Neural-network predictions for known or invented materials (not first-principles results).

tantalum pentoxide (110)/rhodium (001) interface by ML-r2SCAN+rVV10 with HSE06 band edges → φ_Bn 2.04 eV
TiO2-ended barium titanate (001)/gold (111) interface by ML-r2SCAN+rVV10 with HSE06 band edges → φ_Bn 0.54 eV
Mo(110) on Bi2O3(−101) (bismite structure) by ML-r2SCAN+rVV10 with HSE06 band edges → φ_Bn 1.19 eV
CuPd(110) on HfO2(001) (baddeleyite structure) by ML-r2SCAN+rVV10 with HSE06 band edges → φ_Bn 2.03 eV
YLF (101)/zinc (0001) interface by ML-r2SCAN+rVV10 with HSE06 band edges → φ_Bn 3.87 eV
Pt(111) on LiYF4(101) (scheelite structure) by ML-r2SCAN+rVV10 with HSE06 band edges → φ_Bn 5.36 eV
α-silicon nitride-type silicon nitride (0001)/titanium aluminide (101) interface by ML-r2SCAN+rVV10 with HSE06 band edges → φ_Bn 3.61 eV
beryllium oxide (10−10)/nickel (001) interface by ML-r2SCAN+rVV10 with HSE06 band edges → φ_Bn 5.31 eV
beryllium aluminate (101)/Cu3Au (111) interface by ML-r2SCAN+rVV10 with HSE06 band edges → φ_Bn 4.81 eV
potassium bromide (001)/antimony (0001) interface by ML-r2SCAN+rVV10 with HSE06 band edges → φ_Bn 3.12 eV
strontium oxide (110)/tantalum (110) interface by ML-r2SCAN+rVV10 with HSE06 band edges → φ_Bn 0.53 eV
magnesium fluoride (100)/rhodium (001) interface by ML-r2SCAN+rVV10 with HSE06 band edges → φ_Bn 3.22 eV